{"formula": "2L-AlCuP2Se6", "xc": "ML-r2SCAN+rVV10", "remark": "this method failed a lab check", "work of separation [J m⁻²]": 0.268}
{"formula": "bilayer HfCl2", "xc": "ML-r2SCAN+rVV10", "remark": "this method failed a lab check", "work of separation [J m⁻²]": 0.256}
{"formula": "2L-In3Te2", "xc": "ML-r2SCAN+rVV10", "remark": "this method failed a lab check", "work of separation [J m⁻²]": 0.355}
{"formula": "2L-AgTlP2Se6", "xc": "ML-r2SCAN+rVV10", "remark": "this method failed a lab check", "work of separation [J m⁻²]": 0.269}
{"formula": "bilayer PtBi2Se4", "xc": "ML-r2SCAN+rVV10", "remark": "this method failed a lab check", "work of separation [J m⁻²]": 0.365}
{"formula": "2L-SnBi2Te4", "xc": "ML-r2SCAN+rVV10", "remark": "this method failed a lab check", "work of separation [J m⁻²]": 0.310}
{"formula": "bilayer NbFeTe4", "xc": "ML-r2SCAN+rVV10", "remark": "this method failed a lab check", "work of separation [J m⁻²]": 0.365}
{"formula": "2L-Ta2GeS4", "xc": "ML-r2SCAN+rVV10", "remark": "this method failed a lab check", "work of separation [J m⁻²]": 0.352}